Estimated by a model fitted to DFT

Formula  Space group  System  Functional  Result
ZrO2  P42/nmc  Si migration by the vacancy mechanism, tetragonal, on O's site, paired with a vacancy of O, charge -2  estimated HSE06  migration enthalpy 3.19 eV
zinc-blende InP  -  W_i [0]  estimated HSE06  migration barrier 1.22 eV
rock-salt MgO  -  +2 state of Cu on interstitial sites  ML-predicted r2SCAN  rate-limiting migration barrier 0.96 eV
ZnTe  -  C on interstitial sites [0], zinc-blende  estimated r2SCAN  energy barrier for diffusion (excluding formation) 0.6 eV
Si  Fd-3m  Zr migration by the vacancy mechanism, diamond-cubic, on Si's site, paired with a vacancy of Si, charge +1  estimated HSE06  kinetic barrier to long-range diffusion 2.36 eV
germanium  -  0 state of Mn on the Ge site paired with a Ge vacancy  estimated r2SCAN  migration energy 0.95 eV
CdTe  F-43m  migration of interstitial N, zinc-blende, charge 0  estimated r2SCAN  activation energy for migration 0.78 eV
bulk 2H-WSe2  -  P atom at an interstitial site in the +1 charge state  estimated r2SCAN  activation energy for migration 0.98 eV
CaF2  Fm-3m  diffusing Y interstitials in charge state +3, fluorite-type  surrogate r2SCAN  diffusion barrier 2.85 eV
β-Ga2O3  -  vacancy-assisted K on Ga sites (with V_Ga) in charge state -5  ML-predicted HSE06  diffusion barrier 2.26 eV
GaP  -  Ru(i), q = +4, zinc-blende  ML-predicted r2SCAN  migration barrier 1.78 eV
rock-salt TaC  -  Si_Ta bound to a nearest-neighbour Ta vacancy  ML-predicted r2SCAN  migration enthalpy 4.53 eV